ML-DFT-r2SCAN gives AgGaSe2 (I-42d) a r2SCAN electronic dielectric constant of 7.85. ML-DFT-PBEsol predicts that LaHf3Si2Rh3C2 (No. 166) has an electron-phonon resistivity at 300 K of 45.0 uOhm cm.